Machine-learning estimates, not calculations

At the ML-predicted r²SCAN+rVV10 level, Pm-3m HfIr3(100) on P4/mmm NbIr(101) shows a work of separation of 5.7 J/m².
At the ML-predicted r²SCAN+rVV10 level, tetragonal TaMoN(001) on a cubic HoRh(111) substrate shows a work of separation of 2.2 J/m².
At the ML-predicted r²SCAN+rVV10 level, trigonal Nd₂O₃(0001) on a cubic C(111) substrate shows a work of separation of 1.9 J/m².
According to ML-predicted r²SCAN+rVV10, R-3m RbHoO2(10-14) on Fm-3m ZrO2(110) has a work of separation of 1.6 J/m².
At the ML-predicted r²SCAN+rVV10 level, monoclinic TaSe₃(101̄) on a trigonal MgCl₂(0001) substrate (remark: this method failed a lab check: work of separation) shows a work of separation of 0.2 J/m².
At the ML-predicted r²SCAN+rVV10 level, cubic HfC(100) on a hexagonal NbAu₂(112̄0) substrate shows a work of separation of 2.6 J/m².
At the ML-predicted r²SCAN+rVV10 level, orthorhombic TaB(111) on a tetragonal Hf₃Si₂(110) substrate shows a work of separation of 4.5 J/m².
At the ML-predicted r²SCAN+rVV10 level, P6/mmm VB2(10-12) on R-3m Ge4As2Te7(0001) (remark: this method failed a lab check: work of separation) shows a work of separation of 1.9 J/m².
At the ML-predicted r²SCAN+rVV10 level, Pm-3m LuPd(100) on Fd-3m LaRh2(100) shows a work of separation of 3.4 J/m².
According to ML-predicted r²SCAN+rVV10, P63/mmc Ru(0001) on R-3m CdCN2(01-12) (remark: this method failed a lab check: work of separation) has a work of separation of 1.3 J/m².
At the ML-predicted r²SCAN+rVV10 level, tetragonal AlGaAs₂(100) [zincblende (110)] on an orthorhombic SrSnO₃(010) substrate shows a work of separation of 1.9 J/m².
According to ML-predicted r²SCAN+rVV10, cubic YPt₂(111) on a tetragonal TiAl₃(001) substrate has a work of separation of 3.9 J/m².
At the ML-predicted r²SCAN+rVV10 level, C2/m MnPS3(001) on Fddd Ag2SO4(001) shows a work of separation of 0.4 J/m².
According to ML-predicted r²SCAN+rVV10, hexagonal YSi₂(101̄0) on a monoclinic Cu₆Sn₅(110) substrate has a work of separation of 1.8 J/m².
At the ML-predicted r²SCAN+rVV10 level, hexagonal MgMoN₂(101̄2) on a cubic VFeSb(100) substrate shows a work of separation of 2.7 J/m².
According to ML-predicted r²SCAN+rVV10, V(110) on top of β-NaFeO2-structured LiGaO₂(010) (remark: this method failed a lab check: a work of adhesion's change between two substrates) has a work of separation of 2.9 J/m².
At the ML-predicted r²SCAN+rVV10 level, Im-3m W(110) on C2/m TaAs2(10-1) shows a work of separation of 3 J/m².
According to ML-predicted r²SCAN+rVV10, cubic RuAl(100) on a tetragonal Cu₂CdGeTe₄(001) substrate (remark: this method failed a lab check: work of separation) has a work of separation of 3.3 J/m².
At the ML-predicted r²SCAN+rVV10 level, tetragonal Ni₂B(101) on a cubic TiW(100) [bcc (100)] substrate shows a work of separation of 5.2 J/m².
According to ML-predicted r²SCAN+rVV10, I4/mmm MoSi2(101) on I4/mmm NbPd3(101) has a work of separation of 4.4 J/m².
At the ML-predicted r²SCAN+rVV10 level, cubic ScRh₃(100) on a trigonal BaSb₂O₆(101̄2) substrate (remark: this method failed a lab check: work of separation) shows a work of separation of 2.4 J/m².
According to ML-predicted r²SCAN+rVV10, Pm-3m NbIr3(100) on P-3m1 SrMg2As2(0001) (remark: this method failed a lab check: work of separation) has a work of separation of 2.5 J/m².
At the ML-predicted r²SCAN+rVV10 level, orthorhombic SrHfO₃(001) on a cubic NaCl(100) substrate shows a work of separation of 0.5 J/m².
According to ML-predicted r²SCAN+rVV10, cubic Mo(110) on an orthorhombic Pt₂Ge₃(100) substrate has a work of separation of 3.6 J/m².